{"compound": "Ac2TeSe2 (101)", "space_group": "I-42d", "system": "from the bulk band edges", "method": "ML-r2SCAN", "ionization potential (IP) [eV]": 5.46}
{"compound": "Fr3Rb2IO6 (100)", "space_group": "C2/m", "system": "from the bulk band edges", "method": "ML-r2SCAN", "ionization potential (IP) [eV]": 2.74}
{"compound": "Sr2Ni(AsO4)2", "space_group": "P21/c", "system": "(100) surface, from the bulk band edges", "method": "ML-HSE06", "ionization potential (IP) [eV]": 6.96}
{"compound": "D03 LaMg3(100)/tetragonal potassium azide (001) interface", "method": "ML-r2SCAN+rVV10 with HSE06 band edges", "remark": "this method failed a lab check", "n-type Schottky barrier height [eV]": 1.81}
{"compound": "rhenium(0001) deposited on beryllium oxide (10−10)", "method": "ML-r2SCAN+rVV10 with HSE06 band edges", "n-type Schottky barrier height [eV]": 5.35}
{"compound": "orthorhombic CaAg(001)/orthorhombic TiP2S6(100) interface", "method": "ML-r2SCAN+rVV10", "remark": "this method failed a lab check", "separation work [J m-2]": 1.62}
{"compound": "amorphous 43La2O3·32.5Ta2O5·24.6HfO2", "method": "ML-r2SCAN with HSE06's shift", "remark": "a learned potential made the glass; this method failed a lab check", "estimated Tauc band gap [eV]": 5.13}
{"compound": "CaGa4PdAu5", "space_group": "F-43m", "method": "ML-r2SCAN", "rigidity modulus [GPa]": 17.8}
{"compound": "La3ScTaNb3O16", "space_group": "C2/c", "system": "La_Nb–Nb_La double antisite, charge: 0", "method": "ML-r2SCAN", "swap energy ΔE_swap for two nearby atoms [eV]": 2.54}
{"compound": "Na4AlNH4 (11-20)", "space_group": "R3m", "method": "ML-r2SCAN", "surface energy [J m-2]": 0.39}
{"compound": "amorphous Sb8Se63S29", "method": "ML-r2SCAN+rVV10", "remark": "a learned potential made the glass", "density ρ [g/cm^3]": 3.80}
{"compound": "Al3AgC3", "space_group": "C2", "method": "ML-r2SCAN+D4", "E_f [eV atom⁻¹]": 0.05}
{"compound": "SrMg2S2", "space_group": "P-3m1", "method": "ML-r2SCAN+rVV10, quasi-harmonic to first order", "mean linear thermal expansion coefficient at 300 K from r2SCAN [×10⁻⁶ K⁻¹]": 14.3}
{"compound": "ML bismuth oxybromide supported on iron(100)", "method": "ML-r2SCAN+rVV10", "unrelaxed work of separation W_sep [J m-2]": 0.62}
{"compound": "BaYO(BO3)", "space_group": "Pnma", "method": "ML-r2SCAN", "static dielectric constant ε0": 12.5}
{"compound": "interface between Al3Si and hafnium silicate", "method": "ML-r2SCAN", "remark": "a learned potential made the glass; this method failed a lab check", "eWF [eV]": 3.93}
{"compound": "LaTiO2N (lanthanum titanium oxynitride)", "space_group": "Imma", "method": "ML-r2SCAN", "remark": "without LO-TO splitting", "highest-frequency Γ mode without LO–TO splitting [cm^-1]": 822}
{"compound": "ML zirconium diselenide supported on zirconium ditelluride", "method": "ML-r2SCAN+rVV10", "unrelaxed work of separation W_sep [J m-2]": 0.25}
{"compound": "cubic zinc sulfide (110)/silica(101) (I-42d) interface", "method": "ML-r2SCAN+rVV10", "remark": "this method failed a lab check", "separation work [J m-2]": 1.43}
{"compound": "PrMgSn", "space_group": "Pnma", "system": "(111) surface", "method": "an ML model of the study of adsorption in HSE06+D4 (starting from r2SCAN's structures)", "CO adsorption energy (HSE06+D4) [eV]": -1.60}
{"compound": "Y3TmAl6In2O18 (010)", "space_group": "Cc", "system": "from the bulk band edges", "method": "ML-r2SCAN", "remark": "4f levels left out", "ionization potential (IP) [eV]": 7.17}
{"compound": "Ba2PdAs", "space_group": "Cmcm", "method": "ML-r2SCAN+rVV10", "bulk modulus B [GPa]": 37.3}
{"compound": "Cr (chromium)", "space_group": "Im-3m", "system": "dilute solid solution of phosphorus", "method": "ML-r2SCAN", "enthalpy of solution from the pure element [eV]": -0.10}
{"compound": "Sm2Zn4Si4Ni5Pd3 (001)", "space_group": "C2/m", "method": "ML-r2SCAN", "r2SCAN Ead(H2O) [eV]": -0.79}
{"compound": "HfZn6Rh4Au5", "space_group": "I4/mmm", "method": "ML-r2SCAN", "bulk resistivity at room temperature [micro-ohm cm]": 12.2}
{"compound": "amorphous 66.7Al2O3·23.3HfO2·10ZrO2", "method": "ML-r2SCAN+rVV10", "remark": "a learned potential made the glass", "Young's modulus (Y) [GPa]": 159}
{"compound": "Lu2O2S (lutetium oxysulfide)", "space_group": "P63/mmc", "system": "(21-30) surface", "method": "ML-r2SCAN+rVV10", "surface energy [J m-2]": 1.49}
{"compound": "Rb3NbS4", "space_group": "R3", "method": "ML-HSE06", "ion-clamped dielectric constant": 3.37}
{"compound": "Hf11N2", "space_group": "Fm-3m", "system": "Vac_N^{0}, N-rich", "method": "ML-r2SCAN", "defect formation enthalpy ΔHf [eV]": 4.01}
{"compound": "amorphous SiO2–HfO2 dielectric stack whose cesium oxide interlayer contains 10.9×10¹⁴ cations per square centimetre", "method": "ML-r2SCAN", "remark": "a learned potential made the glass; this method failed a lab check; the HfO2 is largely crystalline", "threshold-voltage change (ΔVTH) [V]": -2.185}
{"compound": "Sc11Sb3O24", "space_group": "P1", "system": "migration of the O vacancy, ion charge: -2, path: the easiest", "method": "ML-HSE06 on a learned potential's paths", "migration barrier [eV]": 1.00}
{"compound": "zinc(0001) deposited on tantalum carbide (110)", "method": "ML-r2SCAN+rVV10", "remark": "this method failed a lab check", "ideal work of separation (W_sep) [J m-2]": 2.78}